{"compound": "TiV/a-HfSiO4", "method": "ML-DFT (r2SCAN)", "remark": "a learned potential made the glass; this method failed a lab check", "effective metal work function [eV]": 3.99}
{"compound": "Te-As-Y glass (24 at.% As and 21 at.% Y, balance Te)", "method": "ML-r2SCAN with HSE06's shift", "remark": "a learned potential made the glass; this method failed a lab check", "predicted optical band gap (Tauc) [eV]": 1.05}
{"compound": "Si6Ni2Mo6Ir", "space_group": "No. 71", "method": "ML-DFT (r2SCAN)", "resistivity ρ at 300 K [μΩ-cm]": 62}
{"compound": "Sb-As-Ge glass (14 at.% As and 8 at.% Ge, balance Sb)", "method": "ML-DFT (r2SCAN)", "remark": "a learned potential made the glass", "static relative permittivity εr": 34.1}